Output of a DFT surrogate (not simulated directly):

[ML-r²SCAN] palladium gallium silicide Pd4GaSi2 (P42/mnm), (111) slab: surface energy = 1.26 J/m²
[ML-r²SCAN] TaN/Ga2AsP (110) contact: interface energy E_int = -0.21 J/m²
[ML-HSE] As3 Li3 Pb1 Te7 (R3): predicted energy gap = 1.27 eV
[ML-r²SCAN] Sc2RhIn (Cmcm): predicted energy gap = 0.00 eV
[ML-r²SCAN] Na1 O1 P1 Se1 (P21): enthalpy of formation = -1.31 eV per atom
[ML-r2SCAN+rVV10] Im-3m Ta (110) on a P63/mmc GaSe (0001) substrate (remark: this method failed a lab check): separation work = 1.67 J/m²
[ML-r2SCAN with HSE06's shift] a-Al2O3-MgO (molar ratio 58.7:41.3) (remark: a learned potential made the glass; this method failed a lab check): predicted E_Tauc = 5.16 eV
[an ML model of the study of adsorption in HSE06 (starting from r2SCAN's structures)] lithium iron phosphide LiFeP (P4/nmm), (001) slab: HSE06 adsorption energy of CO = -0.28 eV